Estimated by a model fitted to DFT

formula & case & theory & migration barrier [eV] \\
\hline
3C-SiC & Au$_{\mathrm{i}}$ migration, singly negative & ML-r²SCAN & 1.74 \\